{"formula": "Cu4La8O3Sn12", "sg": "P2/m, no. 10", "xc": "ML-r2SCAN meta-GGA", "intraband plasma frequency [eV]": 2.56}
{"formula": "AsB3CdPd", "sg": "I4/mmm, no. 139", "xc": "ML-r²SCAN+rVV10", "bulk elastic modulus [GPa]": 108}
{"formula": "Ag2MgMn2O6", "sg": "R-3, no. 148", "xc": "ML-r²SCAN+U", "remark": "without LO-TO splitting", "highest phonon wavenumber at q = 0 (without LO–TO splitting) [1/cm]": 651}
{"formula": "Ru3ThY2 (0001) surface", "sg": "P-3m1, no. 164", "xc": "ML-r2SCAN meta-GGA", "workfunction [eV]": 3.17}
{"formula": "Au2La6S (011) surface", "sg": "P21/c, no. 14", "xc": "ML-r2SCAN meta-GGA", "workfunction [eV]": 2.82}
{"formula": "BiFe6Sn6", "sg": "P6/mmm, no. 191", "xc": "ML-r2SCAN meta-GGA", "intraband plasma frequency [eV]": 2.60}
{"formula": "Zr0.71La0.15Nb0.14O1.995 glass", "xc": "ML-r²SCAN with HSE06's shift", "remark": "a learned potential made the glass; this method failed a lab check", "estimated optical band gap (Tauc) [eV]": 4.62}
{"formula": "P63/mmc Co(0001) on Imma Zn2SnO4(101) [spinel (111)]", "xc": "ML-r²SCAN+rVV10 with HSE06 band edges", "remark": "this method failed a lab check", "n-type SBH [eV]": 0.15}
{"formula": "Mg31NiO32", "sg": "F-43m, no. 216", "xc": "ML-r²SCAN+U", "valence-band hole effective mass [m_0]": 18.8}
{"formula": "Y5Zn (21-32) surface", "sg": "P6/mmm, no. 191", "xc": "ML-r²SCAN+rVV10", "surface formation energy [J/m²]": 1.20}
{"formula": "CaTiO3 (001)–Co (0001) interface", "xc": "ML-r²SCAN+rVV10 with HSE06 band edges", "n-type SBH [eV]": 0.19}
{"formula": "KLiPO3F·H2O", "sg": "P21/c, no. 14", "xc": "ML-r2SCAN meta-GGA", "CBM effective mass [m_0]": 0.56}